{"formula": "SrZrO3/KNbO3 on Ca0.5Pb0.5Sn0.5Ti0.5O3(001)", "xc": "an ML model of a dielectric-dependent hybrid + SOC", "remark": "this method failed a lab check", "electron barrier from the first layer into the second [eV]": -2.55}
{"formula": "cubic SrNiB", "sg": "P2_13", "xc": "ML-r²SCAN", "estimated band gap [eV]": 0.00}
{"formula": "zircon-type NbBO4(100) with a TiSi2(111) (Fddd) overlayer", "xc": "ML-r²SCAN+rVV10", "remark": "this method failed a lab check", "work of separation [J/m²]": 1.04}
{"formula": "K2Si2Se5", "sg": "Cc", "xc": "ML-HSE", "estimated band gap [eV]": 3.35}